A fitted model's guesses for known or invented materials.

We ran ML-DFT-r2SCAN on a tetragonal Ge₅Mn₂(2 1 0) slab (space group P4/mbm) and found that its surface formation energy is 0.83 J m-2. When a rhombohedral CdGa₂N₄Si(21-31) slab (space group R-3) is calculated with ML-DFT-r2SCAN, the surface formation energy is 1.76 J m-2.